Surrogate-model predictions

With surrogate HSE, we obtain for the complex formed by substitutional Pd and interstitial Cl in diamond cubic silicon (remark: shallow levels aren't counted) an acceptor level (0/-) above E_v of 0.98 eV.

With ML-estimated HSE, we obtain for Ga on W's site next to interstitial Li in 2H-WSe2 in P63/mmc (remark: shallow levels aren't counted) a double acceptor level (-/2-) above E_v of 0.67 eV.